Q: What does ML-DFT-r2SCAN give for non-crystalline silicon yttrium lanthanum oxynitride (Si₀.₇₃Y₀.₂La₀.₀₇O₁.₀₉₃N₀.₅₁₄) (remark: a learned potential made the glass)?
A: The static k value is 9.9.

Q: What does ML-DFT-r2SCAN give for non-crystalline Te₀.₆₄Se₀.₂₆Ge₀.₁ (remark: a learned potential made the glass)?
A: The static k value is 25.7.

Task: estimate the ML-DFT-r2SCAN result for non-crystalline Hf₀.₆₃Ta₀.₂₂Lu₀.₁₅Ox (remark: a learned potential made the glass).
Answer: static k value 18.5

Q: What does ML-DFT-r2SCAN give for non-crystalline Zn₀.₇₅Sn₀.₁₇Al₀.₀₈Ox (remark: a learned potential made the glass)?
A: The static k value is 13.1.

Q: What does ML-DFT-r2SCAN give for amorphous P82Al18 oxide (remark: a learned potential made the glass)?
A: The static k value is 4.60.

Task: estimate the ML-DFT-r2SCAN result for non-crystalline Ta₀.₇Si₀.₂₅Sr₀.₀₅Ox (remark: a learned potential made the glass).
Answer: static k value 13.2

Q: What does ML-DFT-r2SCAN give for non-crystalline Zr₀.₄₄Zn₀.₂₃Hf₀.₁₇Si₀.₁₆Ox (remark: a learned potential made the glass)?
A: The static k value is 17.2.

Task: estimate the ML-DFT-r2SCAN result for non-crystalline La₀.₄₅Ta₀.₃₇Ti₀.₁₈Ox (remark: a learned potential made the glass).
Answer: static k value 22.1

Task: estimate the ML-DFT-r2SCAN result for non-crystalline B₀.₄₅Si₀.₄₂Ti₀.₁₃Ox (remark: a learned potential made the glass).
Answer: static k value 4.47

Task: estimate the ML-DFT-r2SCAN result for non-crystalline In₀.₉₂Sn₀.₀₇Si₀.₀₁Ox (remark: a learned potential made the glass).
Answer: static k value 16.0

Task: estimate the ML-DFT-r2SCAN result for non-crystalline Sn₀.₆₅Zn₀.₁₈Ge₀.₁₇Ox (remark: a learned potential made the glass).
Answer: static k value 13.7

Q: What does ML-DFT-r2SCAN give for non-crystalline TiZrOx (Ti:Zr = 63:37) (remark: a learned potential made the glass)?
A: The static k value is 28.2.